These calculated values have been blurred a little, so none is exact

α-quartz germanium dioxide, Siᵢ diffusion, net charge +4
functional: approximate r2SCAN
remark: The lowest form's or the saddle's largest moves, in the smaller cell and then in HSE06, add up to over 0.8 Å, so HSE06's value is less sure
E_mig along [0 0 1]: 1.33 eV

orthorhombic yttrium fluoride, Niᵢ diffusion, doubly positive, unpaired electrons: 2
functional: approximate HSE06
E_mig along [0 1 0]: 1.84 eV

CaF2 (space group Fm-3m), Sb migration by the interstitial mechanism, fluorite-type, charge +3
functional: approximate r2SCAN
remark: 4 of the search's elastic bands or relaxations gave no result, which could hide a lower path; r2SCAN's barrier changed by -0.60 eV from the smaller supercell to the larger, so it may not be converged in the cell's size
migration barrier for 3D percolation: 2.25 eV

hexagonal lanthanum oxide, Znᵢ diffusion, net charge 0
functional: approximate HSE06
energy barrier for migration within the (0 0 1) plane: 0.85 eV